A fitted model's guesses for known or invented materials (not simulated directly):

We ran ML-r2SCAN on Sn in Ta at 500 K and found that its free energy of solute segregation to grain boundaries is -0.45 eV.

When the Zn$_{0.5625}$Cd$_{0.4375}$Se/In$_{0.1875}$Al$_{0.8125}$As interface on a (001) InP substrate is calculated with ML-HSE06 + SOC (remark: this method failed a lab check), the electron barrier from Zn$_{0.5625}$Cd$_{0.4375}$Se into In$_{0.1875}$Al$_{0.8125}$As is 0.59 eV.